| compound | symmetry | theory | ΔEf [eV/atom] |
|---|---|---|---|
| Mn2Ni3Ga | #194 | ML-DFT-r2SCAN | -0.3 |
| Ti4Ni3Ga | R-3m | ML-DFT-r2SCAN | -0.4 |
| NbNiSe2 | Pmna | ML-r2SCAN+rVV10 | -0.7 |
| Rb2MgBe3Te7 | #29 | ML-r2SCAN+rVV10 | -0.7 |